Approximate values: calculated results with some random noise added.

Note on germanium occupying the silicon site at the interface of GaP grown on (001)-oriented silicon (0.84×10¹⁴ atoms/cm²): segregation energy (from the interior of Si) with approximate r²SCAN is about -0.07 eV.
The approximate HSE06 number for the segregation energy (from the interior of GaAs) of O in place of As at the interface of Al0.5Ga0.5As on GaAs(001) (1.56×10¹⁴ per cm²) is -1.04 eV.
The short answer is that the approximate r²SCAN lowest energy found relative to the nearest pair (charge -1, 4.0 Å apart) for the (Ta(Hf)–C(O)) defect complex in o-HfO2 (Pca21) is 0.71 eV.
Checked the approximate r²SCAN vacancy formation energy for V(Ir)-mediated Ge(Ir) diffusion in fcc Ir (Fm-3m) and got about 1.37 eV.
For the HfO2/crystalline Hf3WC4 interface, with 4.5 O/nm² at the interface (remark: a learned potential made the glass), the unrelaxed work of separation at the approximate r²SCAN level of theory is about 3.7 J/m².
Our approximate r²SCAN estimate of the lowest energy found relative to the nearest pair (charge 0, 4.45 Å apart) for F on O's site next to La on Hf's site in HfZrO4 (Pc, an ordered alloy) is 0.2 eV.
For a system consisting of V(Mg)-mediated Zn(Mg) diffusion in rock-salt MgO (Fm-3m, -2 charge state) (remark: 1 of the search's elastic bands or relaxations gave no result, which could hide a lower path), the approximate r²SCAN migration barrier (in all three dimensions) is 1.83 eV.
Method: approximate PBE0; property: transition level above valence band (+1/0); structure: F(O) in monoclinic ZrO2 (P21/c); value: 5.64 eV.
